Estimated by a model fitted to DFT

- hexagonal ZnO (0001)A covered by cubic YH₂ (111): surrogate r2SCAN+rVV10 (remark: this method failed a lab check: work of separation) work of interfacial separation 2.96 J m⁻²
- tetragonal CdAs₂ (100) covered by trigonal SnS₂ (0001): surrogate r2SCAN+rVV10 work of interfacial separation 0.48 J m⁻²